Estimates for ideal, clean interfaces

Cc Cu₂SiSe₃(010) on a Fm-3m Na₂S(110) substrate; estimated r²SCAN+rVV10; work of separation: 0.78 J/m²
P63/mmc Re(10-10) on I4/mmm Na4OI2(001); estimated r²SCAN+rVV10 (remark: this method failed a lab check: work of separation); work of separation: 0.69 J/m²
CoAl(110)/Si₃N₄(10−10) (β-silicon nitride type); estimated r²SCAN+rVV10 (remark: this method failed its lab check); work of separation: 2.11 J/m²
Fm-3m Pd(111) on a P2₁3 RhSi(111) substrate; estimated r²SCAN+rVV10; work of separation: 3.78 J/m²
Pnma NiGe(011) on a P-3m1 SrMg₂Bi₂(0001) substrate; estimated r²SCAN+rVV10 (remark: this method failed a lab check: work of separation); work of separation: 1.15 J/m²
P6/mmm HfB2(10-11) on Pm-3m YZn(111); estimated r²SCAN+rVV10; work of separation: 3.2 J/m²
P3121 Te(10-10) on Pnma SnSe(100); estimated r²SCAN+rVV10; work of separation: 0.31 J/m²
Pm-3n Nb₃Ge(110) on a Pm-3m VTc(110) substrate; estimated r²SCAN+rVV10; work of separation: 4.95 J/m²